Surrogate-model predictions

surrogate HSE06 predicts that a complex of a P_Si substitution and an extra, interstitial nitrogen atom in alpha-quartz SiO2 (P3221) (remark: shallow levels aren't counted) has a +3/+2 level relative to the VBM of 0.12 eV.

ML-estimated HSE06 gives a vacancy of O next to interstitial Li in baddeleyite-type HfO2 (remark: shallow levels aren't counted) a thermodynamic charge transition level (+1/0) from the valence band of 4.76 eV.